Estimated by a model fitted to DFT

ML-HSE06 run on sapphire (Al2O3), one Al atom in an interstitial position next to the O_i defect finished: pair binding energy for a Fermi level at the conduction band's bottom = 1.13 eV
surrogate HSE06 run on m-HfO2, nearest-neighbour pair of an extra Co atom between lattice sites and K at a site normally held by Hf (remark: shallow levels aren't counted) finished: (0/-1) level measured from the valence band maximum = 2.09 eV
estimated HSE06 run on 4H-SiC, substitutional Sc on the Si sublattice next to a N atom at an interstitial site (remark: shallow levels aren't counted) finished: energy of the +1/0 transition above the valence band top = 0.62 eV
ML-predicted HSE06 run on monoclinic ZrO2, Cl replacing an O atom paired with Li at a Zr site finished: neutral-state association energy = 5.8 eV